Properties predicted by machine learning for materials that may not exist (not simulated directly):

| Formula | Functional | Remark | Zero-frequency dielectric constant |
|---|---|---|---|
| non-crystalline Si55C29N16 (2.847 g/cm3) | ML-r²SCAN | a learned potential made the glass | 13 |
| amorphous As13Sn24Te44Se19 | ML-r²SCAN | a learned potential made the glass | 32 |
| non-crystalline W57Ti17S26 | ML-r²SCAN | a learned potential made the glass | 18 |
| non-crystalline 47.1In2O3·19.1ZnO·17.6SnO2·16.2WO3 | ML-r²SCAN | a learned potential made the glass | 17 |
| amorphous Si66Ti21Zr13 oxide | ML-r²SCAN | a learned potential made the glass | 6.8 |
| amorphous Zn57Sn18Al13Ga12 oxide | ML-r²SCAN | a learned potential made the glass | 13 |
| non-crystalline Nb33Bi3As64 | ML-r²SCAN | a learned potential made the glass | 20 |
| amorphous Si39Ta31Al16Fe14 oxide | ML-r²SCAN | a learned potential made the glass | 8 |
| non-crystalline Hf0.71Al0.14Mg0.15O0.985N0.53 | ML-r²SCAN | a learned potential made the glass | 20 |
| amorphous Ta51Ti29Zr20 oxide | ML-r²SCAN | a learned potential made the glass | 22 |
| amorphous Ti85Er15 oxide | ML-r²SCAN | a learned potential made the glass | 29 |
| non-crystalline 37SiO2·30ZrO2·22HfO2·11TiO2 | ML-r²SCAN | a learned potential made the glass | 13 |
| amorphous Ge90La6Al4 oxynitride with 27% N | ML-r²SCAN | a learned potential made the glass | 10 |
| non-crystalline As5Te37Se58 | ML-r²SCAN | a learned potential made the glass | 20 |
| amorphous In51Te36Al13 oxide | ML-r²SCAN | a learned potential made the glass | 16 |
| amorphous Si52Hf37Zr11 oxynitride with 50% N | ML-r²SCAN | a learned potential made the glass | 14 |
| amorphous Ni40Hf30Al30 oxide | ML-r²SCAN | a learned potential made the glass | 14 |
| amorphous Zn46Si31Al13Ge10 oxide | ML-r²SCAN | a learned potential made the glass | 8 |
| non-crystalline 77.3ZrO2·22.7Nb2O5 | ML-r²SCAN | a learned potential made the glass | 24 |
| amorphous Si70Co23Al7 oxide | ML-r²SCAN | a learned potential made the glass | 4.9 |
| amorphous Al37Nb27B25Ge11 oxide | ML-r²SCAN | a learned potential made the glass | 9 |
| amorphous Te53Sn39Zn8 oxide | ML-r²SCAN | a learned potential made the glass | 16 |
| non-crystalline Ge28As23Te49 | ML-r²SCAN | a learned potential made the glass | 23 |
| non-crystalline Ge28Si16Te28S28 | ML-r²SCAN | a learned potential made the glass | 14 |
| non-crystalline 60.3ZnO·27.9WO3·11.7B2O3 | ML-r²SCAN | a learned potential made the glass | 10 |
| non-crystalline 68.1Ga2O3·31.9SiO2 | ML-r²SCAN | a learned potential made the glass | 9 |
| non-crystalline 83.1MgO·12.4Al2O3·4.5SiO2 | ML-r²SCAN | a learned potential made the glass | 9 |
| non-crystalline 66.3SnO2·21.1GeO2·5.3In2O3·7.4ZnO | ML-r²SCAN | a learned potential made the glass | 14 |
| non-crystalline 38.9In2O3·40.3MgO·16.7SnO2·4.2SiO2 | ML-r²SCAN | a learned potential made the glass | 14 |
| non-crystalline W24Si33Se43 | ML-r²SCAN | a learned potential made the glass | 11 |
| non-crystalline Si0.41W0.38Mg0.21O1.632N0.358 | ML-r²SCAN | a learned potential made the glass | 8 |
| non-crystalline 76.4TeO2·18.8TiO2·4.7La2O3 | ML-r²SCAN | a learned potential made the glass | 23 |